non-crystalline Ga-Te-As (37 at.% Te and 22 at.% As, balance Ga) by ML-HSE06 (remark: a learned potential made the glass) → estimated gap without tail states 1.78 eV
Zr$_2$Cu/AlN(000$\bar{1}$) stack by ML-r2SCAN with HSE06 band edges (remark: this method failed a lab check) → electron barrier 1.18 eV
C$_4$H$_{12}$AlGa (Cm) by ML-r2SCAN+rVV10 → mean electron effective mass 0.97 electron masses
BiAlCl$_6$ (P2$_1$/c) by ML-r2SCAN+rVV10 → hole mass 8.4 m_e
PrYMg2Co4 (Pmma), (001) surface by an ML model of the study of adsorption in HSE06+D4 (starting from r2SCAN's structures) → adsorption energy of Cl by HSE06+D4 -2.59 eV
non-crystalline S-As-Ge (18 at.% As and 9 at.% Ge, balance S) by ML-r²SCAN (remark: a learned potential made the glass) → static dielectric constant 6.48
TiZr2C2 (R-3m), (0001) surface by ML-r²SCAN → work function 4.41 eV
Ce(001) coating on Ti$_5$Si$_3$(10$\bar{1}$0) by ML-r2SCAN+rVV10 (remark: this method failed a lab check) → work of separation 3.00 J/m²